Estimates, from a fitted model

Columns: ML-estimated bulk modulus [GPa]; ML-estimated thermal conductivity [W/m·K]; ML-estimated volume per atom [Å^3]
NdAl3Ni is 90 23.1 18.21
Zn25In21 is 56 69 20.2
HfV is 110 15.0 18.12
CeBiO3 [Pnma] is 90 1.64 15.91
AgMn2 is 90 35.7 15.84
TbGa6Ti4 is 100 17.0 17.08
Ba2C3 [I-43d] is 37 2.35 23.3
SmOs4As12 is 150 3.29 18.10
K3Ba4LuTa6S22 is 40 0.69 24.7
Cs2HfSe3 is 19 0.68 36.7
MgH is 43 71 12.07
GeHg2 is 55 11.8 23.0
Hf0.1Zr0.9Zn2 [Fd-3m] is 110 18.6 16.86
CuAsF7 [Imma] is 13 2.37 14.14
HCo is 200 36.9 6.49
Ni2W3C0.2N0.8 is 370 13.2 12.13
Lu2RuNi4Ge2 is 150 8.4 14.83
Zn(AgS)2 is 65 0.499 19.03
Zr4P6SN12 is 130 8.1 13.04
CdFe2Se3 is 43 2.43 23.0
FeP2O4 is 56 3.21 12.93
O11Sr6Ta2 is 110 1.99 15.09
Pd2Si2Tm is 150 32.0 16.48
AlCrCl6 is 17 1.47 23.3
RbSbTeSe2 is 18 0.61 34.0
CaNiAsP2O9 is 78 2.28 11.78
Mg2.99Y0.01Sb1.74Bi0.26 is 41 1.32 26.4
GeIr3 is 300 6.0 14.14
NiB4PdO9 is 200 9.0 8.67
KZn2CdF7 is 68 2.16 13.59
TiFe2Se2O9 is 66 2.19 12.78
Cs3Mg2SbO6 is 58 1.23 17.88